compound	symmetry	theory	bulk modulus B [GPa]
Ge4AlCO2	No. 194	ML-r2SCAN meta-GGA	112
ZnAl31As31Po	No. 160	ML-r2SCAN meta-GGA	74
VReFeSi	No. 216	ML-r2SCAN meta-GGA	295
Y2GaCu2Au4	No. 191	ML-r2SCAN meta-GGA	115